Neural-network predictions for materials that may not exist (not calculations):

ML-r²SCAN predicts that the SiB₂₄C (100) surface [P4̄n2] (from the bulk band edges) has an EA of 3.2 eV.

ML-HSE predicts that the InAg₃Pt₄S₈ (101) surface [Pnma] (from the bulk band edges) has an EA of 4.5 eV.

ML-HSE predicts that the (110) surface of YIn7Al24P32 [P-43m] (from the bulk band edges) has an EA of 3.7 eV.

ML-HSE gives the Ca₂Sn₃O₈ (100) surface [C2/m] (from the bulk band edges) an EA of 0.8 eV.

ML-r²SCAN predicts that a (112̄3)-oriented surface of barium orthoborate (Ba₃(BO₃)₂) [R3̄c] (from the bulk band edges) has an EA of -0.4 eV.

ML-HSE predicts that the Pt₃SiO₈ (110) surface [P4̄3m] (from the bulk band edges) has an EA of 5.7 eV.

ML-r²SCAN predicts that the Y₂Po₂O₇ (311) surface [Fd3̄m] (from the bulk band edges) has an EA of 2.6 eV.

ML-r²SCAN gives the (010) surface of Ag3PS4 [C2/c] (from the bulk band edges) an EA of 4.1 eV.

ML-r2SCAN+rVV10 gives the ordered Hg₀.₂₅Cd₀.₇₅S (100) surface [P4̄3m] (from the bulk band edges) an EA of 4.7 eV.

ML-r²SCAN predicts that a (111)-oriented surface of cadmium hexafluorozirconate (CdZrF₆) [Cmme] (from the bulk band edges) has an EA of 3.3 eV.

ML-HSE predicts that the (001) surface of KGdSnO4 [P-421m] (from the bulk band edges) has an EA of -0.1 eV.

ML-HSE predicts that the CdIn₂GeF₄ (110) surface [I4̄2m] (from the bulk band edges) has an EA of 3.4 eV.

ML-r²SCAN predicts that a (001)-oriented surface of magnesium molybdate (MgMoO₄) [I4₁/a] (from the bulk band edges) has an EA of 4.6 eV.

ML-HSE predicts that the (110) surface of RbAgO [I4/mmm] (from the bulk band edges) has an EA of 1.1 eV.

ML-r²SCAN predicts that the YIn₃N₄ (101̄) surface [P2/c] (from the bulk band edges) has an EA of 3.6 eV.

ML-HSE predicts that the NaHgGeAs₂ (001) surface [P1̄] (from the bulk band edges) has an EA of 3.3 eV.

ML-HSE gives the (010) surface of Na2ZrMnCu2Te4S2 [P-1] (from the bulk band edges) an EA of 3.9 eV.

ML-HSE predicts that the Sc₇Ta₈BiN₁₆O₈ (101) surface [P1̄] (from the bulk band edges) has an EA of 3.4 eV.

ML-r²SCAN gives the (100) surface of Zn(TeO3)2 [P21/c] (from the bulk band edges) an EA of 4.6 eV.

ML-r²SCAN predicts that the YAgZrSe₄ (110) surface [Imma] (from the bulk band edges) has an EA of 4.7 eV.

ML-r²SCAN gives the Y₂IrO₆ (100) surface [P4₂/mnm] (from the bulk band edges) an EA of 6.4 eV.

ML-HSE predicts that the Tl₆SeCl₄ (010) surface [Cmm2] (from the bulk band edges) has an EA of 2.9 eV.

ML-HSE predicts that the Cd₃Ga₂Ti₃O₁₂ (100) surface [P1] (from the bulk band edges) has an EA of 3.6 eV.

ML-r2SCAN+rVV10 gives the NaSbSe₂ (001) surface [Pnma] (from the bulk band edges) an EA of 4.0 eV.

ML-HSE predicts that the BaZn₂As₂ (101̄1) surface [P3̄m1] (from the bulk band edges) has an EA of 2.8 eV.

ML-HSE predicts that the InLuO₃ (100) surface [Pnma] (from the bulk band edges) has an EA of 2.8 eV.

ML-HSE gives the Sc₂CrTe₄S₂O₈ (11̄1) surface [P1] (from the bulk band edges) an EA of 3.7 eV.

ML-HSE gives the LaNi₄BiSb₂O₁₂ (001) surface [C2] (from the bulk band edges) an EA of 1.8 eV.

ML-r²SCAN gives the (11-1) surface of Cu2ZnAsTeSe3 [Cm] (from the bulk band edges) an EA of 5.0 eV.

ML-HSE predicts that the BaUZrS₆ (0001) surface [P3̄1c] (from the bulk band edges) has an EA of 3.0 eV.

ML-r²SCAN predicts that the (001) surface of NaLi5MgTe4 [Pmmn] (from the bulk band edges) has an EA of 1.4 eV.

ML-r²SCAN predicts that the (010) surface of Ba2LuTaO6 [C2/m] (from the bulk band edges) has an EA of 0.3 eV.